ML estimates for possibly hypothetical materials:

ML-r²SCAN with HSE06 band edges run on Zr₃Fe/AlN(10-10) interface (remark: this method failed a lab check) finished: Schottky barrier height for electrons = 2.48 eV